Na2BaGa4Si4O16 in Iba2 by ML-r²SCAN -> r2SCAN-calculated gap in the absence of spin-orbit effects 4.67 eV
CH3OSN in P21/c by ML-r²SCAN -> r2SCAN-calculated gap in the absence of spin-orbit effects 3.96 eV
Ba4Bi2Se in C2221 by ML-r²SCAN -> r2SCAN-calculated gap in the absence of spin-orbit effects 0.96 eV
K2Cd(TeO3)2 in R-3m by ML-r²SCAN -> r2SCAN-calculated gap in the absence of spin-orbit effects 4.02 eV
BaAg2O4 in I41/a by ML-r²SCAN -> r2SCAN-calculated gap in the absence of spin-orbit effects 1.26 eV
Ca3As3N7 in P2/c by ML-r²SCAN -> r2SCAN-calculated gap in the absence of spin-orbit effects 3.10 eV
MgN2O6 in Fm-3m by ML-r²SCAN -> r2SCAN-calculated gap in the absence of spin-orbit effects 3.46 eV
Cl in Cmce by ML-r²SCAN -> r2SCAN-calculated gap in the absence of spin-orbit effects 2.43 eV